README: all listed values are machine-learned estimates of what the stated method would give and should not be cited as calculations or measurements. Some random noise has been added.

The value we adopt for the surrogate HSE06 hybrid DFT binding energy of the complex (> 0 is attractive) for neutral pair from neutral constituents of the P_Ge–Se_Si complex in zinc-blende Si0.5Ge0.5 (an ordered alloy) is about 1.1 eV.
The short answer is that the surrogate HSE06 hybrid DFT trap binding energy (last interstitial only, all species neutral, positive if trapped) for interstitial Ru held at the vacancy-centred P3V cluster in diamond-cubic Ge (Fd-3m) is 4.3 eV.
Result for the La(001)/Hf-terminated SrHfO3(101) interface with a sheet density of 7.5e14 F atoms per cm² (remark: not checked against measurements), surrogate r2SCAN meta-GGA level, relaxed film-substrate work of separation: about 1.27 J/m².
With the surrogate HSE06 hybrid DFT functional, the pairing energy (neutral pair from neutral constituents, positive means attraction) for the nitrogen–tungsten complex (N_i–W_Sc) in cubic Sc2O3 works out to 3.18 eV.
Q: What is the surrogate r2SCAN meta-GGA relaxed work of separation (impurity left on the energetically preferred surface) for K(110) deposited over Zr impurities at 3.7e14 cm⁻² on PtSi(210) (remark: not checked against measurements)? A: 0.6 J/m².
Question: For a single Al atom replacing Si at the Ni3B/Si(110) interface (remark: an idealized interface), what is the interfacial segregation energy in surrogate r2SCAN meta-GGA? Answer: -1.3 eV.
Turning to VN(110) coated with Cr(110), with O at 4.2 atoms per nm² at the boundary (remark: not checked against measurements), the surrogate r2SCAN meta-GGA relaxed separation work amounts to 2.8 J/m².
Within surrogate HSE06 hybrid DFT, the binding energy of the complex (neutral defects, > 0 is attractive) for interstitial Au next to interstitial N in β-Ga2O3 (C2/m) comes to 1.1 eV.
The short answer is that the surrogate HSE06 hybrid DFT Eb (neutral defects, > 0 is attractive) for a pair made of hydrogen at an interstitial site and substitutional bromine on the arsenic site in B3 aluminum arsenide is 1.57 eV.
